These calculated values have been blurred a little, so none is exact

crystal	symmetry	case	theory	remark	migration barrier for 3D diffusion [eV]
TiO2	No. 141	tungsten hopping between interstitial positions, anatase, 6+ charge state	approximate r2SCAN meta-GGA	In r2SCAN a form with the displaced host atom further from the guest, or the host further rearranged, lies up to 0.5 eV below the lowest compact form	2.62